These calculated values have been blurred a little, so none is exact

Formula; Space group; System; Method; Remark; (4-/-) CTL above the VBM [eV]
α-alumina; R-3c; C–Ga defect pair (CAl–GaAl); approximate HSE06 hybrid DFT; "C_Al–Ga_Al(-1) has rearranged away from the named sites; C_Al–Ga_Al(-4) has rearranged away from the named sites; the host may rearrange around C_Al–Ga_Al(-4); C_Al–Ga_Al(-4) may not be converged"; 5.49